Machine-learning estimates, not calculations

monoclinic HfO2 (P21/c), diffusion of interstitial Br, charge state +3
functional: ML-DFT-r2SCAN
migration barrier: 2.27 eV

hexagonal GaN, Nb–P defect pair (Nb_Ga–P_N)
functional: estimated DFT-HSE06
pair binding energy for (Nb_Ga–P_N)⁺ formed from Nb_Ga⁺ + P_N⁰ (energy released on pairing): 0.24 eV

SiC (P63mc), Zn migration by the vacancy mechanism, 4H, on C's site, paired with a vacancy of C, charge -4
functional: surrogate DFT-r2SCAN
migration barrier: 4.1 eV

HfZrO4 (Pc), Na on Zr's site next to Ta on Hf's site, an ordered alloy
functional: ML-estimated DFT-HSE06
remark: shallow levels aren't counted
transition level ε(2−/0) measured from the VBM: 1.45 eV

α-quartz SiO2 (P3221), P on O's site next to interstitial vanadium (V, which isn't a vacancy)
functional: surrogate DFT-HSE06
pair binding energy for EF at the CBM (energy released on pairing): 0.24 eV

Si-I, Bi–Li defect pair (Bi_Si–Li_i)
functional: estimated DFT-HSE06
remark: shallow levels aren't counted
transition level ε(+/2+) measured from the VBM: 0.78 eV